Estimated by a model fitted to DFT

We ran ML-HSE06 on a single Re atom replacing Hf and As at a site normally held by O side by side in HfO2 [Pca21] and found that its fixed-charge binding energy (q = +1) is 1.63 eV.
When Pd on Si's site next to Sc on Si's site in 4H-SiC is calculated with ML-estimated HSE06, the binding energy at E_F = mid-gap is -0.3 eV.
We ran ML-predicted HSE06 on Fe at an Al site next to a Si atom occupying an Al site in α-Al2O3 [R-3c] and found that its association energy for Fe_Al(-1) + Si_Al(+1) → Fe_Al–Si_Al(0) is 0.63 eV.